InRh3Se2S3 (P4mm) by ML-HSE06 => predicted energy band gap 0.00 eV